Estimated by a model fitted to DFT

compound  method  remark  W_sep [J/m^2]
orthorhombic NiGe(101) grown on rhombohedral YOF(01-12)  ML-estimated r²SCAN+rVV10  this method failed a lab check: work of separation  0.82
hexagonal Mg(10-11) grown on tetragonal Ba3SiO5(112)  ML-estimated r²SCAN+rVV10  this method failed a lab check: work of separation  0.45
Fm-3m Fe3Al(110) on Fm-3m Mg2Si(111)  ML-estimated r²SCAN+rVV10  this method failed a lab check: work of separation  1.71
P-3m1 CaMg2As2(0001) on P-3m1 HfSe2(0001)  ML-estimated r²SCAN+rVV10  -  0.48
P213 CoSi(110) on Fd-3m LaNi2(110)  ML-estimated r²SCAN+rVV10  -  3.45
MAX-phase Ti2AlN(10-10) grown on hexagonal V2AlC(10-10)  ML-estimated r²SCAN+rVV10  -  4.7
tetragonal PaAs2(001) grown on tetragonal Ba4As2O(001)  ML-estimated r²SCAN+rVV10  this method failed a lab check: work of separation  0.61
Ni(001) on Al-ended Ti2AlN(0001) (211 MAX structure)  ML-estimated r²SCAN+rVV10  this method has passed no lab check, and failed one on pairs that react  4.83
P63/mmc Pm(0001) on C2/m As2Te3(001)  ML-estimated r²SCAN+rVV10  this method failed a lab check: work of separation  2.6
L10 MnPt(001) grown on cubic Laves phase YPt2(100)  ML-estimated r²SCAN+rVV10  -  3.82
Pm-3m TmIn3(111) on P63/mmc AuSn(0001)  ML-estimated r²SCAN+rVV10  -  2
L21 Co2MnSn(111) grown on cubic Ni3Ge(110)  ML-estimated r²SCAN+rVV10  -  4.63
tetragonal Ta2B(001) grown on cubic BaMoO3(100)  ML-estimated r²SCAN+rVV10  -  4.61
tetragonal TaP(001) grown on cubic LaMg(110)  ML-estimated r²SCAN+rVV10  -  3.57
Fm-3m SnF3(100) on Pm-3m SrTiO3(100)  ML-estimated r²SCAN+rVV10  -  1.06
cubic VN(100) grown on cubic HfPdSn(100)  ML-estimated r²SCAN+rVV10  this method failed a lab check: work of separation  1.52
I4/mmm OsAl2(001) on P-3m1 PtS2(0001)  ML-estimated r²SCAN+rVV10  -  1.57
cubic YIr2(110) grown on orthorhombic ZnSiN2(010)  ML-estimated r²SCAN+rVV10  this method failed a lab check: work of separation  2.4
Cu(001)–VB(111) interface  ML-estimated r²SCAN+rVV10  this method has passed no lab check, and failed one on pairs that react  3.83
hexagonal Ho(10-10) grown on scheelite-type CaZnF4(001)  ML-estimated r²SCAN+rVV10  this method failed a lab check: work of separation  2.34
rhombohedral Ba2BiSbO6(10-11) grown on SiC(111)B [F-43m]  ML-estimated r²SCAN+rVV10  -  2.4
P63/mmc Hf(0001) on Fm-3m Pd(111)  ML-estimated r²SCAN+rVV10  -  5.46
zinc-blende BeTe(111)B grown on β-YSF(0001)  ML-estimated r²SCAN+rVV10  -  0.95
orthorhombic NiGe(001) grown on tetragonal CuInSe2(101)  ML-estimated r²SCAN+rVV10  this method failed a lab check: work of separation  1.08
P-3m1 PtTe2(0001) on P21/m TiS3(001)  ML-estimated r²SCAN+rVV10  this method failed a lab check: work of separation  0.35
monoclinic Ni5Ge3(110) grown on orthorhombic AlGaN2(100) [wurtzite (11-20)]  ML-estimated r²SCAN+rVV10  this method failed a lab check: work of separation  1.84
Cmc21 BaZnF4(010) on R-3m RbTmS2(0001)  ML-estimated r²SCAN+rVV10  -  0.25
L12 NbIr3(111) grown on cubic Sc3InN(111)  ML-estimated r²SCAN+rVV10  -  4.35
hexagonal C(0001) grown on rhombohedral InF3(01-12)  ML-estimated r²SCAN+rVV10  this method failed a lab check: work of separation  0.24
Pm-3n Nb3Ge(100) on Fm-3m AgBr(100)  ML-estimated r²SCAN+rVV10  this method failed a lab check: work of separation  1.94
cubic Ti2C(100) grown on orthorhombic GeS(100)  ML-estimated r²SCAN+rVV10  this method failed a lab check: work of separation  2.16
CsCl-type NdCd(100) grown on tetragonal CuAu(001)  ML-estimated r²SCAN+rVV10  -  3.08